rhombohedral GeSiN [R-3m] by ML-r²SCAN+D4 => formation energy from the elements -0.34 eV/atom
P42/mnm GeO2(110) on R-3m KErTe2(10-14) by ML-r²SCAN+rVV10 with HSE06 band edges (remark: 4f levels left out) => VBO (film relative to the substrate) -3.37 eV
Li2BeSiS4 [P3] by ML-r²SCAN+rVV10 => formation energy from the elements -1.20 eV/atom
orthorhombic HfLiRbTeO6 [Cmcm] by ML-r²SCAN+rVV10 => G 65 GPa